# Values estimated by a neural network for known or invented materials (not calculations)

When VRh₂Ir₃ in Cmmm is calculated with ML-r2SCAN, the G is 195 GPa. We ran ML-r2SCAN on LaZrO₂N in Pna2₁ and found that its G is 87 GPa.